Machine-learning estimates, not calculations

| formula | functional | remark | work of separation [J/m²] |
|---|---|---|---|
| hexagonal AuSn(101̄0) on a zircon-type NbBO₄(110) substrate | ML-predicted r2SCAN+rVV10 | this method failed a lab check: work of separation | 0.4 |
| stannite-type Cu₂CdGeTe₄(110) on a NaCl-type NdN(100) substrate | ML-predicted r2SCAN+rVV10 | - | 1 |